Estimates for ideal, clean interfaces

1. orthorhombic Nb2C(100) with a tetragonal W5Si3(100) overlayer: ML-estimated r2SCAN+rVV10 work of separation 3.31 J/m²
2. rhombohedral NiS(11-20) with a cubic ScAs(100) overlayer: ML-estimated r2SCAN+rVV10 work of separation 1.04 J/m²
3. orthorhombic ThS2(100) with a cubic Na3OCl(100) overlayer: ML-estimated r2SCAN+rVV10 work of separation 0.59 J/m²
4. rhombohedral PdCoO2(0001) with a tetragonal VNi3(001) overlayer: ML-estimated r2SCAN+rVV10 work of separation 6.11 J/m²